Learned estimates of DFT results for materials that may not exist.

| crystal | symmetry | theory | electron-phonon resistivity at 300 K [μΩ·cm] |
|---|---|---|---|
| Sr<sub>2</sub>Co<sub>5</sub>B<sub>4</sub> | No. 69 | ML-r2SCAN meta-GGA | 39.3 |
| Ca2Ag3Ga | Cm | ML-PBEsol with spin–orbit coupling | 29.6 |
| Fe<sub>3</sub>Sn | No. 194 | ML-r2SCAN meta-GGA | 21.8 |
| MnFe<sub>5</sub>Al<sub>6</sub> | No. 65 | ML-DFT (PBEsol) | 41.4 |